Predictions of a model fitted to DFT for possibly hypothetical materials (not simulated directly):

ML-r2SCAN+rVV10 with HSE06 band edges predicts that chromium(110)/TiO2-terminated strontium titanate (001) has an electron barrier of 0.0 eV.

ML-r2SCAN+rVV10 with HSE06 band edges predicts that scandium trialuminide (111)/thorium dioxide (110) has an electron barrier of 2.3 eV.

ML-r2SCAN+rVV10 with HSE06 band edges predicts that Pb(111) on MgO(001) (rock salt structure) has an electron barrier of 3.7 eV.

ML-r2SCAN+rVV10 with HSE06 band edges predicts that bismuth(0001)/Al-terminated lithium aluminate (101) has an electron barrier of 3.0 eV.

ML-r2SCAN+rVV10 with HSE06 band edges gives scandium(0001)/Ti-terminated calcium titanate (010) an electron barrier of 0.1 eV.

ML-r2SCAN+rVV10 with HSE06 band edges predicts that Sn(100) on BaSO4(001) (baryte structure) has an electron barrier of 4.2 eV.

ML-r2SCAN+rVV10 with HSE06 band edges predicts that lead(111)/barium fluoride (111) has an electron barrier of 3.4 eV.

ML-r2SCAN+rVV10 with HSE06 band edges gives cobalt aluminide (110)/polar orthorhombic hafnia-structured zirconia(110) an electron barrier of 1.9 eV.

ML-r2SCAN+rVV10 with HSE06 band edges predicts that sodium(110)/thorium dioxide (110) has an electron barrier of 1.8 eV.

ML-r2SCAN+rVV10 with HSE06 band edges gives copper(111)/lead tungstate (001) an electron barrier of 1.4 eV.

ML-r2SCAN+rVV10 with HSE06 band edges predicts that AgMg(110)/aluminum fluoride (11−20) has an electron barrier of 1.8 eV.

ML-r2SCAN+rVV10 with HSE06 band edges predicts that titanium aluminide (101)/sodium tantalate (120) has an electron barrier of -0.1 eV.